ML-HSE06 predicts that radium zinc thallium oxide (Ra2ZnTlO6) (space group I4/m, tetragonal) has an estimated energy gap of 0.00 eV.

ML-r²SCAN+U gives Cs3Mn3V4O16 (space group P-1) a hole effective mass of 11.6 m_0.